Properties predicted by machine learning for known or invented materials (not simulated directly):

Crystal & Symmetry & Functional & Density of states at the Fermi level with spin-orbit coupling [per eV per atom] \\
\hline
Sn5Sb4P & I4/mmm & ML-r2SCAN+rVV10 & 0.372 \\